- Ca4Ga3Cu2Ge4 in C222: ML-r2SCAN meta-GGA states at the Fermi level 0.253 per eV per atom
- IrP3S9 in P-1, at 300 K: ML-r2SCAN meta-GGA tunnelling percent of conductivity 3.2